{"compound": "a-Mg-Te-Zn-O (cation ratio Mg:Te:Zn = 74:14:12)", "method": "ML-r2SCAN+rVV10", "remark": "a learned potential made the glass", "Young's modulus [GPa]": 107}
{"compound": "a-Ta-Ge-O (cation ratio Ta:Ge = 70:30)", "method": "ML-r2SCAN+rVV10", "remark": "a learned potential made the glass", "Young's modulus [GPa]": 82}
{"compound": "a-Sn-Al-Si-O (cation ratio Sn:Al:Si = 69:20:11)", "method": "ML-r2SCAN+rVV10", "remark": "a learned potential made the glass", "Young's modulus [GPa]": 127}
{"compound": "a-Te-Ge-Ag (29 at.% Ge and 12 at.% Ag, balance Te)", "method": "ML-r2SCAN+rVV10", "remark": "a learned potential made the glass", "Young's modulus [GPa]": 29}
{"compound": "amorphous Ti73Al21W6 oxide", "method": "ML-r2SCAN+rVV10", "remark": "a learned potential made the glass", "Young's modulus [GPa]": 122}
{"compound": "a-Ti-La-Bi-Pb-O (cation ratio Ti:La:Bi:Pb = 31:26:23:20)", "method": "ML-r2SCAN+rVV10", "remark": "a learned potential made the glass", "Young's modulus [GPa]": 58}
{"compound": "amorphous Si42O25B23N10 at 2.071 g/cm³", "method": "ML-r2SCAN+rVV10", "remark": "a learned potential made the glass", "Young's modulus [GPa]": 93}
{"compound": "a-Nb-La-Bi-O (cation ratio Nb:La:Bi = 56:29:15)", "method": "ML-r2SCAN+rVV10", "remark": "a learned potential made the glass", "Young's modulus [GPa]": 70}
{"compound": "Ni-Fe-B-Ga amorphous alloy (31 at.% Fe, 17 at.% B and 14 at.% Ga, balance Ni)", "method": "ML-r2SCAN", "remark": "a learned potential made the glass; the modulus is about 15% above a fully relaxed glass's", "Young's modulus [GPa]": 133}
{"compound": "amorphous Si63B16La15Hf6 oxide", "method": "ML-r2SCAN+rVV10", "remark": "a learned potential made the glass", "Young's modulus [GPa]": 61}
{"compound": "W-Ca amorphous alloy (46 at.% Ca, balance W)", "method": "ML-r2SCAN", "remark": "a learned potential made the glass; the modulus is about 15% above a fully relaxed glass's", "Young's modulus [GPa]": 41}
{"compound": "a-Nb-Zr-Hf-Sr-O (cation ratio Nb:Zr:Hf:Sr = 33:28:20:19)", "method": "ML-r2SCAN+rVV10", "remark": "a learned potential made the glass", "Young's modulus [GPa]": 96}
{"compound": "amorphous Si45Ti28Al22B5 oxide", "method": "ML-r2SCAN+rVV10", "remark": "a learned potential made the glass", "Young's modulus [GPa]": 76}
{"compound": "a-Hf₂₁.₁Al₁₇.₂Si₄.₇O₁₅.₉N₄₁", "method": "ML-r2SCAN+rVV10", "remark": "a learned potential made the glass", "Young's modulus [GPa]": 181}
{"compound": "amorphous Ge38Si31Te31", "method": "ML-r2SCAN+rVV10", "remark": "a learned potential made the glass", "Young's modulus [GPa]": 51}
{"compound": "a-C-Sn-H (24 at.% Sn and 7 at.% H, balance C, 2.290 g/cc)", "method": "ML-r2SCAN+rVV10", "remark": "a learned potential made the glass", "Young's modulus [GPa]": 139}
{"compound": "a-Al₁₇.₂Ge₁₆Si₇.₈O₃₀.₇N₂₈.₄", "method": "ML-r2SCAN+rVV10", "remark": "a learned potential made the glass", "Young's modulus [GPa]": 151}
{"compound": "amorphous Si40Y37Ti23 oxynitride with 47% N", "method": "ML-r2SCAN+rVV10", "remark": "a learned potential made the glass", "Young's modulus [GPa]": 131}
{"compound": "a-Nb-La-O (cation ratio Nb:La = 73:27)", "method": "ML-r2SCAN+rVV10", "remark": "a learned potential made the glass", "Young's modulus [GPa]": 71}
{"compound": "a-Te-S-Al (31 at.% S and 14 at.% Al, balance Te)", "method": "ML-r2SCAN+rVV10", "remark": "a learned potential made the glass", "Young's modulus [GPa]": 22}
{"compound": "amorphous W50B40Ta7Mo3", "method": "ML-r2SCAN", "remark": "a learned potential made the glass; the modulus is about 15% above a fully relaxed glass's", "Young's modulus [GPa]": 303}
{"compound": "Co-Si-Zr amorphous alloy (19 at.% Si and 17 at.% Zr, balance Co)", "method": "ML-r2SCAN", "remark": "a learned potential made the glass; the modulus is about 15% above a fully relaxed glass's", "Young's modulus [GPa]": 155}
{"compound": "a-In-Sn-Zn-Al-O (cation ratio In:Sn:Zn:Al = 37:24:20:19)", "method": "ML-r2SCAN+rVV10", "remark": "a learned potential made the glass", "Young's modulus [GPa]": 116}
{"compound": "amorphous Zn52Ge48 oxide", "method": "ML-r2SCAN+rVV10", "remark": "a learned potential made the glass", "Young's modulus [GPa]": 78}
{"compound": "a-Se-Zn-Te (14 at.% Zn and 11 at.% Te, balance Se)", "method": "ML-r2SCAN+rVV10", "remark": "a learned potential made the glass", "Young's modulus [GPa]": 17}
{"compound": "a-W-Bi-O (cation ratio W:Bi = 97:3)", "method": "ML-r2SCAN+rVV10", "remark": "a learned potential made the glass", "Young's modulus [GPa]": 39}
{"compound": "Co-Cu-P amorphous alloy (15 at.% Cu and 6 at.% P, balance Co)", "method": "ML-r2SCAN", "remark": "a learned potential made the glass; the modulus is about 15% above a fully relaxed glass's", "Young's modulus [GPa]": 144}
{"compound": "a-Si-Ge-Te (39 at.% Ge and 22 at.% Te, balance Si)", "method": "ML-r2SCAN+rVV10", "remark": "a learned potential made the glass", "Young's modulus [GPa]": 63}
{"compound": "a-Sb-Te-Se (27 at.% Te and 7 at.% Se, balance Sb)", "method": "ML-r2SCAN+rVV10", "remark": "a learned potential made the glass", "Young's modulus [GPa]": 26}
{"compound": "a-Si-Hf-Ca-O (cation ratio Si:Hf:Ca = 48:32:20)", "method": "ML-r2SCAN+rVV10", "remark": "a learned potential made the glass", "Young's modulus [GPa]": 85}
{"compound": "a-S-Si (36 at.% Si, balance S)", "method": "ML-r2SCAN+rVV10", "remark": "a learned potential made the glass", "Young's modulus [GPa]": 14}
{"compound": "a-Ga-Zn-Sn-O (cation ratio Ga:Zn:Sn = 85:12:3)", "method": "ML-r2SCAN+rVV10", "remark": "a learned potential made the glass", "Young's modulus [GPa]": 114}